Surrogate-model predictions

BaPd(010) [Cmcm]/CoPt(101) [P4/mmm] junction by estimated r2SCAN+rVV10 -> work of separation W_sep 1.96 J/m²